Sb on Pu's site in K2PuSbS4 (P2/m) was studied in ML-DFT-HSE06 (remark: further charges may be stable), where its transition level above valence band (+1/0) equals 0.91 eV.